Surrogate-model predictions for possibly hypothetical materials (not calculations):

At the ML-r2SCAN+rVV10 level, a neutral O vacancy in Pb8H12O4 (P-1) (O-rich) shows a formation energy E_f of 3.2 eV.